Surrogate-model predictions

ZrGe(001)/Zr5Te4(100) by surrogate r2SCAN+rVV10 → ideal work of separation (W_sep) 1.11 J/m^2
Cu2MgSiS4(110)/ZnSiN2(100) by surrogate r2SCAN+rVV10 → ideal work of separation (W_sep) 0.79 J/m^2
HfGe2(021)/cubic CdS(110) by surrogate r2SCAN+rVV10 (remark: this method failed a lab check: work of separation) → ideal work of separation (W_sep) 0.65 J/m^2
CuAu(001)/hexagonal CdSe(0001)A by surrogate r2SCAN+rVV10 (remark: this method failed a lab check: work of separation) → ideal work of separation (W_sep) 1.44 J/m^2
PdCoO2(01-15)/RbHoS2(0001) by surrogate r2SCAN+rVV10 (remark: this method failed a lab check: work of separation) → ideal work of separation (W_sep) 0.66 J/m^2
Ca(001)/Y-terminated YB2(0001) stack by surrogate r2SCAN+rVV10 (remark: this method has passed no lab check, and failed one on pairs that react) → separation work 1.27 J/m^2
TiRu(100)/Rh(100) by surrogate r2SCAN+rVV10 → ideal work of separation (W_sep) 6.03 J/m^2
Pm-3n Nb3Sn(100) on Fm-3m PbTe(100) by surrogate r2SCAN+rVV10 (remark: this method failed a lab check: work of separation) → ideal work of separation (W_sep) 1.72 J/m^2
LaMg3(100)/Sr3BiN(110) by surrogate r2SCAN+rVV10 (remark: this method failed a lab check: work of separation) → ideal work of separation (W_sep) 0.92 J/m^2
TiGe2(001)/TaRu(110) by surrogate r2SCAN+rVV10 → ideal work of separation (W_sep) 3.92 J/m^2
Pm-3m Ti3AlC(100) on Cmcm Zr3AlN(021) by surrogate r2SCAN+rVV10 → ideal work of separation (W_sep) 3.69 J/m^2
PrB6(111)/ScAl3N4(010) [wurtzite (11-20)] by surrogate r2SCAN+rVV10 (remark: this method failed a lab check: work of separation) → ideal work of separation (W_sep) 1.65 J/m^2
MgH2(101)/BaCO3(100) by surrogate r2SCAN+rVV10 → ideal work of separation (W_sep) 0.77 J/m^2
P21/c SrBiO3(011) on R-3m RbDyO2(0001) by surrogate r2SCAN+rVV10 → ideal work of separation (W_sep) 0.86 J/m^2
Pt(001)/Al-terminated Ta2AlC(0001) stack by surrogate r2SCAN+rVV10 (remark: this method has passed no lab check, and failed one on pairs that react) → separation work 5.81 J/m^2
TiAl(001)/LaCuOS(102) by surrogate r2SCAN+rVV10 (remark: this method failed a lab check: work of separation) → ideal work of separation (W_sep) 2.45 J/m^2